These calculated values have been blurred a little, so none is exact

When a Zn–C defect pair (Zn_Al–C_Al) in corundum (Al2O3) is calculated with approximate HSE06 (remark: C_Al–Zn_Al(-3) has rearranged away from the named sites; the host may rearrange around C_Al–Zn_Al(-3)), the (3-/2-) level's depth below the conduction band minimum is 1.93 eV.

When Ta migration by the vacancy mechanism in Nb [Im-3m] (bcc, on Nb's site, paired with a vacancy of Nb) is calculated with approximate r2SCAN, the migration barrier in all three dimensions is 0.07 eV.

When Ti on Si's site next to interstitial O in 4H-SiC [P63mc] is calculated with approximate HSE06, the (0/+) level relative to the valence band maximum is -0.57 eV.

When a Na–Ag defect pair (Na_Zn–Ag_Zn) in zinc-blende ZnS is calculated with approximate HSE06, the (2-/-) level relative to the valence band maximum is 1.02 eV.